Estimates, from a fitted model

Likewise, YCoAs<sub>2</sub> possesses an ML-estimated characteristic Debye temperature of 353 K.
Likewise, LaAu<sub>2</sub>As<sub>2</sub> possesses an ML-estimated characteristic Debye temperature of 194 K.
Likewise, Li<sub>3</sub>Ga<sub>3</sub>Si<sub>7</sub>S<sub>20</sub> possesses an ML-estimated band gap of 3.80 eV.
Likewise, Cu<sub>2</sub>ZnSn<sub>0.4</sub>Ge<sub>0.6</sub>S<sub>4</sub> possesses an ML-estimated band gap of 1.48 eV.
Likewise, TbBeAgP<sub>2</sub> (No. 164) possesses an ML-estimated longitudinal speed of sound of 5.2 km/sec.
Likewise, Pb0.5Sr0.5Ti0.98Mg0.02O3 possesses an ML-estimated direct band gap of 4.0 eV.
Likewise, MnTaS<sub>3</sub> possesses an ML-estimated highest optical mode frequency of 350 cm-1.
Likewise, H2N possesses an ML-estimated Young's modulus of 15.1 GPa.
Likewise, CrSb<sub>2</sub>Br<sub>2</sub>O<sub>11</sub> possesses an ML-estimated band gap of 2.29 eV.
Likewise, SrP<sub>4</sub> possesses an ML-estimated electron work function of 3.8 electron volts.
Likewise, Dy<sub>3</sub>FeO<sub>6</sub> possesses an ML-estimated incompressibility of 173 GPa.
Likewise, TiC<sub>0.098</sub>O<sub>0.042</sub>N<sub>0.77</sub> possesses an ML-estimated Young's modulus of 407 GPa.